Throughout this document, values are a machine-learned model's estimates of what the named functional would produce, not calculations or measurements. Some random noise has been added.

Density functional theory with ML-predicted r2SCAN puts the segregation energy for a substitutional Bi atom where Sc5Si3 (Mn5Si3 type) meets SiGe(001) (remark: an idealized interface) at about -0.9 eV.
Property: segregation energy per atom (most stable interface position minus a position inside the semiconductor); system: Bi on a host lattice site located at the Si(111)/CuZn boundary (remark: an idealized interface); ML-predicted r2SCAN value: -1.4 eV.
The segregation energy (best interface site versus semiconductor bulk, negative values favour pile-up) obtained with ML-predicted r2SCAN for one C atom in an interstitial position at the V3Sn/Si(111) interface (remark: an idealized interface) is about -2.7 eV.
The ML-predicted r2SCAN result for the bulk-to-interface transfer energy (dopant energy at the best interface site minus that in the semiconductor) of interstitial Cl at the Ge(110) face beneath a layer of W (remark: an idealized interface) is about -3.4 eV.
In the case of interstitial Li at an interface site in the Hf5Ge3 (Mn5Si3 type)/Si(001) stack (remark: an idealized interface), the interface segregation energy (referenced to the dopant inside the semiconductor, negative if the best interface site attracts it) from ML-predicted r2SCAN is -0.56 eV.
Method: ML-predicted r2SCAN; property: interfacial dopant segregation energy; structure: an interface between Mo and Si(110) containing a single Zn atom replacing Si (remark: an idealized interface); value: -1.7 eV.
With ML-predicted r2SCAN, the segregation energy (best interface site versus semiconductor bulk, negative values favour pile-up) for interstitial Au at the Si(001) face beneath a layer of ScGe (remark: an idealized interface) is -2.67 eV.
In the ML-predicted r2SCAN description of substitutional Zn on the Si site at the boundary between SiGe(110) and a film of Tm (hcp) (remark: an idealized interface), the interfacial dopant segregation energy is -1.6 eV.
With ML-predicted r2SCAN, the bulk-to-interface transfer energy (dopant energy at the best interface site minus that in the semiconductor) for an interface between NbB (relaxed from COD 1511254) and Si(111) containing Ru at an interstitial site (remark: an idealized interface) is -2.5 eV.
For reference, the ML-predicted r2SCAN segregation energy (energy change on moving the dopant from inside the semiconductor to its most stable interface site) for Be occupying one Si site at the interface of Yb on Si(001) (remark: an idealized interface) is about -1.4 eV.
The entry for substitutional In on the Si site sitting between the Sb film and the Si(111) surface (remark: an idealized interface) records the ML-predicted r2SCAN interfacial segregation energy as -1.3 eV.
We consider an interface between MoSi2 (MoSi2 type) and Ge(111) containing the Sb_Ge substitutional defect (remark: an idealized interface), for which the ML-predicted r2SCAN solute segregation energy (energy with the dopant at its preferred interface site less that with it in the semiconductor) is -0.71 eV.
For reference, the ML-predicted r2SCAN interface segregation energy for RuO2 (rutile type) on Si(110) with an interstitial N atom at the interface (remark: an idealized interface) is -2.3 eV.
